Ba2Ni2ClF7 (P21/m) by ML-r2SCAN+U -> mean electron mass 16.4 electron masses
TiZn8CuP (P4/mmm) by ML-DFT (r2SCAN) -> shear modulus 45.0 GPa
Cu(111) on a Na2O(111) (antifluorite type) substrate by ML-r2SCAN+rVV10 with HSE06 band edges -> electron barrier 2.56 eV
V2MoCr (R-3m) by ML-DFT (r2SCAN) -> resistivity at 300 K 14.0 μΩ cm
Ba3HgAl2O5Te (#198), Cl_O by ML-r2SCAN with HSE06 band edges (remark: further charges may be stable) -> transition level above valence band (0/-1) 1.84 eV
two-layer TiMoTe4 by ML-r2SCAN+rVV10 (remark: this method failed a lab check) -> work of separation 0.355 J/m²
ScZr2O4N (#63), C_N by an ML model of the study of a defect (r2SCAN, against HSE06's band edges) (remark: further charges may be stable) -> defect's formation energy in mid-gap, under the growth that favours it 2.75 eV
SrTiO3/SrxPb1−xHfO3 (x = 0.5) heterojunction, strained to SrTiO3 (001) by an ML model of a dielectric-dependent hybrid with spin–orbit coupling (remark: this method failed a lab check) -> hole barrier from the first layer into the second -0.63 eV
C12H8N4O (Fdd2) by ML-r2SCAN+rVV10 -> predicted band gap 2.89 eV
VMnAu (#129) by ML-DFT (r2SCAN) -> energy of formation -0.20 eV per atom
InxGa1−xAs (x = 0.5)/MgSe heterojunction, strained to In0.5625Ga0.4375As (001) by ML-HSE06 with spin–orbit coupling (remark: this method failed a lab check) -> electron barrier from the first layer into the second 1.03 eV
K2Al(SO4)F3 (#60) by ML-DFT (r2SCAN) -> energy of formation -2.74 eV per atom
Rb4FeO3 (Cc), at 300 K by ML-r2SCAN+U -> isotopically pure lattice thermal conductivity 0.64 W/(m K)
45.8SiO2–20.5La2O3–33.7TiO2 glass (mol%) by ML-DFT (r2SCAN) (remark: a learned potential made the glass) -> predicted gap with tail states 3.47 eV
Sr2GaSbO6 (#14) by ML-DFT (r2SCAN) -> static permittivity 17.5
ScGaTe3 (R3m) by ML-r2SCAN+rVV10, quasi-harmonic to first order -> mean linear thermal expansion at 300 K by r2SCAN 10.0 10⁻⁶/K
In0.5Al0.5As0.125P0.875/InxAl1−xP (x = 0.0625) heterojunction, strained to GaAs (110) by ML-HSE06 with spin–orbit coupling (remark: this method failed a lab check) -> electron barrier from the first layer into the second -0.22 eV
InSb/Hg0.4375Zn0.1875Mg0.375Se heterojunction, strained to GaSb (001) by ML-HSE06 with spin–orbit coupling (remark: this method failed a lab check) -> hole barrier from the first layer into the second 1.56 eV
SrAg6As2(103) surface (#123) by ML-r2SCAN+D4 -> surface energy 0.80 J/m²
Ti2CoSb3(10-16) surface (#194) by ML-DFT (r2SCAN) -> surface energy 0.98 J/m²
Y12Tm3ScSe12S12 (P-1) by ML-DFT (r2SCAN) -> hole mass 0.85 m_e
Cr5Si15Mo12W4 (#139) by ML-DFT (r2SCAN) -> predicted band gap 0.00 eV
Ba3CrFe3Ni2 (#115) by ML-DFT (r2SCAN) -> plasma frequency 1.82 eV
Na3AlSb2 (#72) by ML-r2SCAN+rVV10 -> hole mass 0.76 m_e